Estimated by a model fitted to DFT

When vacancy-mediated Ga diffusion in TaN [P-6m2] (WC-type, on N's site, paired with a vacancy of N) is calculated with ML-estimated r2SCAN, the migration energy is 4.98 eV.
We ran ML-predicted HSE06 on Au in interstitial configuration, q = +1 in HfO2 [P21/c] (monoclinic) and found that its migration barrier is 2.39 eV.
When diffusing Co interstitials in charge state +2 in AlN (wurtzite) is calculated with ML-r2SCAN, the diffusion barrier is 1.57 eV.
We ran surrogate r2SCAN on C on N moving with a neighbouring V_N with charge -2 in Si3N4 (β-phase) and found that its energy barrier for diffusion (excluding formation) is 4.82 eV.
When mobile interstitial S carrying total charge +4 in rutile GeO2 is calculated with ML-estimated r2SCAN, the migration energy is 2.22 eV.
When Sc migration by the interstitial mechanism in HfSiO4 [I41/amd] (zircon-type, charge +1) is calculated with ML-estimated HSE06, the migration energy is 0.29 eV.
When interstitially diffusing F in the +1 charge state in Al2O3 (θ-phase) is calculated with ML-HSE06, the diffusion barrier is 1.76 eV.
We ran surrogate r2SCAN on Zr in interstitial configuration with charge 0 in WSe2 (bulk 2H) and found that its migration barrier is 1.62 eV.